Machine-learned estimates follow: all values approximate what the named method would give, and none is a calculation or measurement. Some random noise has been added.

The ML-predicted HSE06 functional places the association energy (energy released on pairing, with all species neutral) for Co at an interstitial site in the first coordination shell of a single Al atom replacing Si in SiGe, ordered as zinc blende (the real alloy is random) at 1.4 eV.
Applied to an interface holding C at 10.3 atoms per nm² between Be(0001) and Nb-ended NbB2(0001) (aluminium diboride structure) (remark: this method has passed no lab check, and failed one on pairs that react), ML-predicted r2SCAN+rVV10 gives the relaxed work of adhesion as about 4.8 J/m2.
The ML-predicted r2SCAN+rVV10 relaxed adhesion energy (work per area to split the interface, minimized over which surface keeps the impurity) for a layer of Sb(0001) on a substrate of Re-ended ReB2(0001) (rhenium diboride structure) with 2.14 ML of Ti sandwiched between them (remark: this method has passed no lab check, and failed one on pairs that react) is 2.4 J/m².
Modelling Cu(001) on V-ended V2AlC(0001) (211 MAX structure) with a sheet density of 3.0e14 Cr atoms per cm² between them (remark: this method has passed no lab check, and failed one on pairs that react) with ML-predicted r2SCAN+rVV10, one finds that the relaxed separation energy per unit area is about 4.2 J/m2.
Within ML-predicted HSE06, the complex binding energy (sum of the two neutral formation energies minus that of the neutral pair) for the nearest-neighbour configuration of a single Ni atom replacing In and a single Fe atom replacing In in In0.5Ga0.5As, with In and Ga in alternate (001) planes (the real alloy is mostly random) comes to 0.2 eV.
If you need the pairwise binding energy for a vacant Sn site in SnO after capturing a single Pd interstitial (remark: all defects neutral), ML-predicted HSE06 gives about 0.54 eV.
The ML-predicted HSE06 value of the neutral complex binding energy for a defect pair in silicon with a single Mo interstitial next to a single Cr interstitial is 0.93 eV.
The ML-predicted r2SCAN+rVV10 relaxed work of separation for Ir(111) deposited over Cl impurities at 7.6e14 cm⁻² on RuB2(110) (ruthenium diboride structure) (remark: this method has passed no lab check, and failed one on pairs that react) is 0.4 J/m².
We report the ML-predicted HSE06 pairwise binding energy for the Zr_i defect and Zn at an interstitial site side by side in C (Fd-3m) (remark: all defects neutral) as 5.07 eV.
In the case of the Pd(001)/CdF2(111) (fluorite structure) junction incorporating B at 0.60 monolayer coverage (remark: not checked against measurements), the relaxed work of separation (impurity left on the energetically preferred surface) from ML-predicted r2SCAN is about 0.73 J/m2.
The complex binding energy (sum of the two neutral formation energies minus that of the neutral pair) that ML-predicted HSE06 assigns to one F atom in place of a host O atom and S on the O sublattice side by side in TiO2 (P42/mnm) is 0.2 eV.
The short answer is that the ML-predicted HSE06 defect-defect binding energy for the Li_Ga substitutional defect adjacent to H substituting for P in zinc-blende GaP (remark: all defects neutral) is 2.0 eV.
For the interface segregation energy of Cl at an interstitial site at an interface site in the amorphous Y2O3/SiGe(001) stack (remark: an idealized interface; a learned potential made the glass), ML-predicted r2SCAN yields about -5.1 eV.
With the ML-predicted r2SCAN functional, the best-site segregation energy (interface minus semiconductor interior) for the S interstitial at the VSi2/Ge(001) interface (remark: an idealized interface) works out to about -2.8 eV.
The ML-predicted r2SCAN+rVV10 result for the relaxed film-substrate work of separation of Ag(111) on B-ended TiB2(0001) (aluminium diboride structure) with 7.2e14 O atoms per square centimetre between them (remark: this method has passed no lab check, and failed one on pairs that react) is 1.6 J/m².
With exchange and correlation described by ML-predicted HSE06, the pairing energy (isolated neutral defects minus neutral pair, positive if bound) for a pair of adjacent defects in Y2O3 (Ia-3) comprising one Hf atom in an interstitial position and an extra Au atom between lattice sites is 2.93 eV.
